Machine-learning estimates, not calculations

We ran ML-predicted r2SCAN+rVV10 on a film of TiO2 (110) (P42/mnm) on monoclinic ZrSe3 (001) and found that its work of separation (WoS) is 0.22 J m-2.
When a film of fcc Cu (110) on cubic CoSi2 (110) is calculated with ML-predicted r2SCAN+rVV10, the work of separation (WoS) is 3.05 J m-2.